Output of a DFT surrogate for materials that may not exist (not calculations):

Within ML-r²SCAN+rVV10 shifted to the HSE06 gap, monoclinic Rb2BaCd2Te4 (C2/m) is found to have a n(589 nm) of 2.65. monoclinic Na3NpNb2S6 (P2/m) was studied in ML-r²SCAN shifted to the HSE06 gap, where its n(589 nm) equals 3.11.